Estimates, from a fitted model

# ML-estimated Young's modulus [GPa]; ML-estimated atomic volume [Å^3]; ML-estimated melting point [kelvins]
Ti3Si0.54Ge0.46C2 is 319 12.10 2449
Nb0.98Mn2.02 is 238 13.59 1782
Ni2SSb2Zn is 117 17.73 1118
tetragonal Cd3.1Ge0.9N0.95 (I4/mcm) is 72 18.63 800
In7Zn6 is 35.7 20.6 454
CMnNTi is 304 9.74 1997
Ge0.98In0.02Te is 53 27.4 872
NO9P8Ti2 is 75 15.54 1038